Machine-learning estimates, not calculations

CaF2 (space group Fm-3m), first-neighbour pair formed by Na substituting for Ca and the W-on-Ca substitution
functional: ML-predicted HSE06
remark: shallow levels aren't counted
+2/+1 ionization level above the VBM: 0.59 eV

monoclinic HfO2, nearest-neighbor pair of an extra, interstitial Ni atom and a Mg_Hf substitution
functional: ML-estimated HSE06
remark: shallow levels aren't counted
ε(+2/+1) − E_V: 0.21 eV

hafnon, HfSiO4, Sn substituting for Si adjacent to interstitial N
functional: ML-HSE06
remark: shallow levels aren't counted
+1/0 ionization level above the VBM: 2.67 eV

monoclinic ZrO2 (space group P21/c), nearest-neighbour pair of Sn on the Zr sublattice and substitutional Nb on the Zr site
functional: estimated HSE06
remark: shallow levels aren't counted
thermodynamic charge transition level (-1/-2) from the valence band: 4.16 eV

α-Al2O3 (space group R-3c), Na at a site normally held by Al immediately neighbouring Hf occupying one Al site
functional: ML-estimated HSE06
remark: shallow levels aren't counted
transition level above valence band (0/-1): 1.14 eV

sinoite (Si2N2O), one N atom in place of a host O atom immediately neighbouring Ca substituting for Si
functional: surrogate HSE06
remark: shallow levels aren't counted
transition level above valence band (0/-1): 2.03 eV

h-BN (space group P63/mmc), nearest-neighbour pair of S occupying one N site and substitutional Ti on the B site
functional: ML-estimated HSE06
remark: shallow levels aren't counted
+1/0 ionization level above the VBM: 3.04 eV

α-quartz GeO2 (space group P3121), 1NN complex of the Be-on-Ge substitution with S occupying one O site
functional: estimated HSE06
remark: shallow levels aren't counted
+1/0 thermodynamic level (from VBM): 2.17 eV

zinc-blende CdTe, Cl_Te substitution next to substitutional Zr on the Cd sublattice
functional: surrogate HSE06
remark: shallow levels aren't counted
transition level above valence band (+3/+1): 0.92 eV

α-quartz SiO2, Cu interstitial immediately neighbouring O at an interstitial site
functional: estimated HSE06
remark: shallow levels aren't counted
energy of the -1/-3 transition above the valence band top: 7.68 eV

zircon-type ZrSiO4, nearest-neighbor pair of W at a Zr site and P at a Si site
functional: ML-predicted HSE06
remark: shallow levels aren't counted
-1/-2 level relative to the VBM: 5.76 eV

hexagonal La2O3 (space group P-3m1), first-neighbour pair formed by Nb at a site normally held by La and Al on the La sublattice
functional: surrogate HSE06
remark: shallow levels aren't counted
0/-1 level, VBM-referenced: 4.79 eV

bulk 2H-MoS2, B on Mo's site next to Sn on Mo's site
functional: ML-estimated HSE06
remark: shallow levels aren't counted
transition level above valence band (-2/-3): 1.1 eV

zinc-blende SiC, I_Si-Ni_Si pair
functional: estimated HSE06
remark: shallow levels aren't counted
thermodynamic charge transition level (0/-1) from the valence band: 1.93 eV

zinc-blende GaP, Mg replacing a Ga atom paired with an extra, interstitial F atom
functional: estimated HSE06
remark: shallow levels aren't counted
0/-2 thermodynamic level (from VBM): 0.86 eV

HfZrO4 (space group Pc), As-on-O substitution with In at a site normally held by Hf as its nearest neighbour, an ordered alloy
functional: estimated HSE06
remark: shallow levels aren't counted
ε(+4/+2) referenced to the valence band edge: 1.99 eV

beta-Si3N4, As_N substitution next to sodium at a silicon site
functional: surrogate HSE06
remark: shallow levels aren't counted
-1/-2 level, VBM-referenced: 3.12 eV

silicon, Ag on Si's site next to interstitial N
functional: estimated HSE06
remark: shallow levels aren't counted
ε(0/-1) − E_V: 0.78 eV

zinc-blende BAs, Co_i defect next to substitutional Ag on the B site
functional: surrogate HSE06
remark: shallow levels aren't counted
thermodynamic 0/-1 level above the valence band: 0.79 eV

zinc-blende InP (space group F-43m), B on In's site next to interstitial Co
functional: surrogate HSE06
remark: shallow levels aren't counted
transition level above valence band (+2/+1): 0.38 eV

zinc-blende GaAs, Sb on Ga's site next to a vacancy of Ga
functional: surrogate HSE06
remark: shallow levels aren't counted
transition level above valence band (0/-1): 0.28 eV

2H-AlN, substitutional Mg on the Al site and one Ni atom in an interstitial position on neighbouring sites
functional: estimated HSE06
remark: shallow levels aren't counted
ε(+1/0) above the valence band maximum: 1.82 eV

B3 AlAs, single Hf atom replacing Al in the first coordination shell of a vacancy left by a missing As atom
functional: ML-HSE06
remark: shallow levels aren't counted
transition level above valence band (0/-1): 1.76 eV

zinc-blende SiGe, Ag on Ge's site next to Pd on Ge's site, an ordered alloy
functional: ML-predicted HSE06
remark: shallow levels aren't counted
(0/-1) level measured from the valence band maximum: 0.41 eV

rutile (TiO2), one Cu atom in place of a host Ti atom as a nearest neighbour of Al occupying one Ti site
functional: ML-estimated HSE06
remark: shallow levels aren't counted
thermodynamic charge transition level (-1/-2) from the valence band: 0.67 eV

zinc-blende GaSb, complex of Nb on the Ga site and substitutional Sr on the Ga sublattice
functional: estimated HSE06
remark: shallow levels aren't counted
transition level above valence band (0/-1): 0.06 eV

rutile SnO2 (space group P42/mnm), substitutional Sr on the Sn sublattice beside F in place of one O atom
functional: estimated HSE06
remark: shallow levels aren't counted
thermodynamic 0/-1 level above the valence band: 0.93 eV

diamond, complex of a Bi atom occupying a C site and interstitial N
functional: ML-estimated HSE06
remark: shallow levels aren't counted
transition level above valence band (+2/+1): 0.57 eV

alpha-SnO (space group P4/nmm), extra, interstitial Cl atom beside substitutional Si on the Sn sublattice
functional: estimated HSE06
remark: shallow levels aren't counted
ε(+1/-1) above the valence band maximum: 0.57 eV

bixbyite Y2O3, nearest-neighbor pair of a Mn_i interstitial and a H interstitial
functional: ML-estimated HSE06
remark: shallow levels aren't counted
(+5/+4) level measured from the valence band maximum: 0.43 eV

rock-salt MgO, nearest-neighbor pair of substitutional Sr on the Mg sublattice and substitutional Se on the O sublattice
functional: surrogate HSE06
remark: shallow levels aren't counted
transition level for +3/+2 relative to the VBM: 0.3 eV